# Predictions of a model fitted to DFT for real and hypothetical materials (not calculations)

PbZrO3/BaTiO3 on PrScO3(001) by an ML model of a dielectric-dependent hybrid + spin-orbit coupling (remark: this method failed a lab check) → Ev(PbZrO3) - Ev(BaTiO3) 0.6 eV
interface of AlLuO3 with SrHfO3 on a (001) YAl0.25Lu0.75O3 substrate by an ML model of a dielectric-dependent hybrid + spin-orbit coupling (remark: this method failed a lab check) → Ev(AlLuO3) - Ev(SrHfO3) 0.6 eV
interface of LaAl0.5In0.5O3 with NaTaO3 on a (001) KTa0.25Nb0.75O3 substrate by an ML model of a dielectric-dependent hybrid + spin-orbit coupling (remark: this method failed a lab check) → Ev(LaAl0.5In0.5O3) - Ev(NaTaO3) 0.0 eV
interface of PbTiO3 with PbSnO3 on a (001) BiInO3 substrate by an ML model of a dielectric-dependent hybrid + spin-orbit coupling (remark: this method failed a lab check) → Ev(PbTiO3) - Ev(PbSnO3) 0.5 eV
interface of SrHfO3 with BaSnO3 on a (001) KTa0.5Sb0.5O3 substrate by an ML model of a dielectric-dependent hybrid + spin-orbit coupling (remark: this method failed a lab check) → Ev(SrHfO3) - Ev(BaSnO3) 0.3 eV
interface of β-In0.25Ga1.75O3 with β-Al1.5In0.5O3 on a (−201) β-Al0.75Ga1.25O3 substrate by an ML model of a dielectric-dependent hybrid + spin-orbit coupling (remark: this method failed a lab check) → Ev(β-In0.25Ga1.75O3) - Ev(β-Al1.5In0.5O3) 0.2 eV
interface of KNb0.75Sb0.25O3 with NaSbO3 on a (001) KSbO3 substrate by an ML model of a dielectric-dependent hybrid + spin-orbit coupling (remark: this method failed a lab check) → Ev(KNb0.75Sb0.25O3) - Ev(NaSbO3) 0.4 eV
β-Al0.75Ga1.25O3/β-Al0.75In0.25GaO3 on β-Al0.25Ga1.75O3(010) by an ML model of a dielectric-dependent hybrid + spin-orbit coupling (remark: this method failed a lab check) → Ev(β-Al0.75Ga1.25O3) - Ev(β-Al0.75In0.25GaO3) 0.0 eV